Machine-learning estimates, not calculations

Crystal	Theory	Remark	Work of separation [J/m²]
CsCuO(100) [Cmcm]/Mg₂SiO₄(010) [Pnma] interface	ML-predicted r2SCAN+rVV10	-	1.33
CuAu₃(111) [Pm3̄m]/LaRh₂(111) [Fd3̄m] interface	ML-predicted r2SCAN+rVV10	-	3.12
NbC(001) covered by NiAl(110)	ML-predicted r2SCAN+rVV10	this method has passed no lab check, and failed one on pairs that react	2.19
MgTiO₃(0001) covered by Ir(001)	ML-predicted r2SCAN+rVV10	this method failed a lab check: a work of adhesion's change between two substrates	1.03
Fd-3m LaMg2(110) on F-43m YNiBi(110)	ML-predicted r2SCAN+rVV10	this method failed a lab check: work of separation	1.84
C2/m TaAs2(20-1) on P4/nmm HfSiS(001)	ML-predicted r2SCAN+rVV10	-	0.84
R-3m Ti8C5(01-12) on P-3m1 TiS2(0001)	ML-predicted r2SCAN+rVV10	this method failed a lab check: work of separation	1.98
Tl(101̄1) [P6₃/mmc]/RbN₃(001) [I4/mcm] interface	ML-predicted r2SCAN+rVV10	this method failed a lab check: work of separation	0.38
BaAg₂(011) [Imma]/BaHBr(001) [P4/nmm] interface	ML-predicted r2SCAN+rVV10	this method failed a lab check: work of separation	0.33
NbIr(101) [P4/mmm]/CaZn₂As₂(0001) [P3̄m1] interface	ML-predicted r2SCAN+rVV10	this method failed a lab check: work of separation	2.03
TiAlN₂(110) [P4/mmm] [rock salt (100)]/Ir₃Ge₇(110) [Im3̄m] interface	ML-predicted r2SCAN+rVV10	-	1.6
P63/mmc Ti3Al(0001) on Im-3m Nb(100)	ML-predicted r2SCAN+rVV10	-	3.91
HgI₂(001) [P4₂/nmc]/GaAs(100) [F4̄3m] interface	ML-predicted r2SCAN+rVV10	-	0.25
FeNi(100) [P4/mmm]/InSb(110) [F4̄3m] interface	ML-predicted r2SCAN+rVV10	this method failed a lab check: work of separation	1.94
BaAg₅(112̄1) [P6/mmm]/MgGeN₂(010) [Pna2₁] interface	ML-predicted r2SCAN+rVV10	this method failed a lab check: work of separation	1.3
YSi(111) [Cmcm]/MnAs(101̄0) [P6₃/mmc] interface	ML-predicted r2SCAN+rVV10	-	1.71
PdTe(101̄1) [P6₃/mmc]/Hf₂Ge(101) [I4/mcm] interface	ML-predicted r2SCAN+rVV10	-	2.57
P42/mnm RuO2(100) on P42/mnm MgF2(110)	ML-predicted r2SCAN+rVV10	this method failed a lab check: work of separation	0.69
BaMoO₃(110) [Pm3̄m]/CaSnO₃(101̄4) [R3̄] interface	ML-predicted r2SCAN+rVV10	this method failed a lab check: work of separation	1.81
P6/mmm TiB2(0001) on P42/mnm RuO2(101)	ML-predicted r2SCAN+rVV10	-	6.06
Cr(110) [Im3̄m]/NbO(110) [Pm3̄m] interface	ML-predicted r2SCAN+rVV10	-	2.23
Sr-terminated SrMoO₃(001) covered by Ga(010)	ML-predicted r2SCAN+rVV10	this method has passed no lab check, and failed one on pairs that react	1.1
TiSi(210) covered by CuPd(110)	ML-predicted r2SCAN+rVV10	this method has passed no lab check, and failed one on pairs that react	3.69
SrRuO₃(010) [Pnma]/ZrPtGe(100) [Pnma] interface	ML-predicted r2SCAN+rVV10	-	5.46
Pbcn V2C(110) on Pm-3n Nb3Pt(110)	ML-predicted r2SCAN+rVV10	-	5.51
NdCd(110) [Pm3̄m]/HfC(100) [Fm3̄m] interface	ML-predicted r2SCAN+rVV10	-	2
Ba₃GeO(010) [Pnma]/LiCl(100) [Fm3̄m] interface	ML-predicted r2SCAN+rVV10	-	0.54
TiAl(101) [P4/mmm]/BaSnF₆(011̄2) [R3̄] interface	ML-predicted r2SCAN+rVV10	this method failed a lab check: work of separation	1.73
TaB(010) [Cmcm]/Cu₂SiS₃(010) [Cc] interface	ML-predicted r2SCAN+rVV10	this method failed a lab check: work of separation	3.19
HfGe₂(021) [Cmcm]/Au(111) [Fm3̄m] interface	ML-predicted r2SCAN+rVV10	-	2.05
TiO₂(100) [P4₂/mnm]/HfZrO₄(110) [P1̄] [baddeleyite (110)] interface	ML-predicted r2SCAN+rVV10	-	1.29
GaSb(110) [F4̄3m]/PbTiO₃(210) [P4mm] interface	ML-predicted r2SCAN+rVV10	-	0.8